Surrogate-model predictions

Calculations on a nearest-neighbor pair of phosphorus in place of one gallium atom and molybdenum substituting for gallium in β-Ga2O3 with surrogate HSE06 (remark: shallow levels aren't counted) yield a transition level below conduction band (+2/0) of 0.54 eV.

Calculations on an extra, interstitial Li atom beside substitutional K on the Hf sublattice in monoclinic HfO2 with ML-estimated HSE06 yield a binding energy (positive if they attract) (K_Hf(-3) + Li_i(+1) → K_Hf–Li_i(-2)) of 1.07 eV.

With surrogate HSE06, we obtain for Sn at a site normally held by Si next to Pd on the Si sublattice in silicon (remark: shallow levels aren't counted) a E(0/-1) − E_VBM of 0.97 eV.

Calculations on interstitially diffusing Ti [0] in SiC (P63mc) (4H) with estimated r2SCAN yield an energy barrier for diffusion (excluding formation) of 2.64 eV.